Estimates, from a fitted model

Columns: ML-estimated elastic stiffness constant C11 [gigapascals]; ML-estimated formation enthalpy [eV/atom]; ML-estimated thermal conductivity [W/(m K)]; ML-estimated Debye characteristic temperature [K]; ML-estimated bulk modulus [GPa]
Li$_2$CuPF$_9$ | 56, -2.8, 1.81, 350, 31.6
Fe2S3 [R-3c] | 137, -0.54, 4.81, 430, 81
Cr$_2$TiO$_8$ | 125, -2.0, 3.23, 380, 44.0
RbZnCl$_3$ | 28.0, -1.8, 0.72, 170, 15.6
MgSO$_2$ | 104, -2.1, 4.46, 440, 55
K$_{0.25}$Rb$_{0.75}$ZnF$_3$ | 121, -2.9, 2.95, 380, 70
Zr$_3$N [P6$_3$22] | 223, -1.1, 11.8, 340, 138
RbAs(HO2)2 | 54, -1.5, 1.34, 260, 25.4
PbMg$_{0.56}$Nb$_{0.44}$O$_3$ | 176, -2.2, 1.54, 340, 111
SrClI | 50, -2.4, 0.84, 180, 30.7
CsKO | 56, -1.3, 1.16, 160, 24.6
Ba$_6$Al$_2$Cl$_3$F$_{21}$ | 77, -3.5, 1.29, 260, 45.4
Ta$_3$Si | 336, -0.35, 12.5, 280, 210
Hf3Sb7 | 159, -0.52, 9.1, 260, 91
KLiSeO$_4$ | 50, -1.7, 1.61, 310, 28.0
TaGa$_2$ | 232, -0.21, 13.6, 330, 130
Ti$_8$Mn$_6$Al$_2$N$_9$ | 331, -1.2, 8.4, 620, 186
Be$_2$GeSe$_4$ | 83, -0.68, 5.4, 310, 54
KCsBr2 | 33.4, -2.1, 1.22, 140, 14.2
Ta$_{0.27}$Pt$_{0.73}$ [Im-3m] | 402, -0.68, 16.6, 290, 267
Fe$_{0.9}$Ni$_{0.1}$ | 197, -0.01, 54, 420, 146
Na6Al4FeAs3P4 | 80, -0.67, 2.11, 310, 41.8
Hf$_{0.1}$Ti$_{0.915}$S$_2$ | 142, -1.5, 4.37, 320, 45.7
CsTl3ICl9 | 22.0, -1.0, 0.332, 130, 15.2